Surrogate-model predictions

compound	functional	remark	result
HoAs(100)/Th(111) junction	ML-estimated r2SCAN+rVV10	-	work of separation per unit area 1.77 J m⁻²
YSe(100)/cubic CsPbBr3(100) junction	ML-estimated r2SCAN+rVV10	this method failed a lab check: work of separation	work of separation per unit area 0.82 J m⁻²
P63/mmc Zr(0001) on I4/mmm Pt2Si(100)	ML-estimated r2SCAN+rVV10	-	work of separation per unit area 4.3 J m⁻²
Fd-3m YIr2(110) on Fm-3m LiI(110)	ML-estimated r2SCAN+rVV10	this method failed a lab check: work of separation	work of separation per unit area 1.12 J m⁻²
Zr5Si3(10-10)/CaHCl(001) junction	ML-estimated r2SCAN+rVV10	this method failed a lab check: work of separation	work of separation per unit area 0.74 J m⁻²
CrB(010)/BaO(100) junction	ML-estimated r2SCAN+rVV10	this method failed a lab check: work of separation	work of separation per unit area 1.18 J m⁻²
P63/mmc Ti(10-10) on Pm-3m TmMg(100)	ML-estimated r2SCAN+rVV10	-	work of separation per unit area 2.85 J m⁻²
Mo(110)/Ir2Si(100) junction	ML-estimated r2SCAN+rVV10	-	work of separation per unit area 5.28 J m⁻²
Ta4N5(100)/InSiTe3(0001) junction	ML-estimated r2SCAN+rVV10	this method failed a lab check: work of separation	work of separation per unit area 1.33 J m⁻²
In(101)/Pd2B(101) junction	ML-estimated r2SCAN+rVV10	-	work of separation per unit area 2.22 J m⁻²
ZrRh3(100)/Pt(110) junction	ML-estimated r2SCAN+rVV10	-	work of separation per unit area 5.01 J m⁻²
Pm-3m YZn(111) on Pm-3m SmRh(110)	ML-estimated r2SCAN+rVV10	-	work of separation per unit area 2.54 J m⁻²
Al(111) on Nb2C(0001)	ML-estimated r2SCAN+rVV10	this method has passed no lab check, and failed one on pairs that react	interface separation energy 3.94 J m⁻²
TiSb2(110)/Rh(111) junction	ML-estimated r2SCAN+rVV10	-	work of separation per unit area 3.47 J m⁻²
DyH2(111)/δ-NbN(100) junction	ML-estimated r2SCAN+rVV10	-	work of separation per unit area 2.1 J m⁻²
Pm-3n Mo3Ge(111) on R-3m B6P(0001)	ML-estimated r2SCAN+rVV10	this method failed a lab check: work of separation	work of separation per unit area 3.72 J m⁻²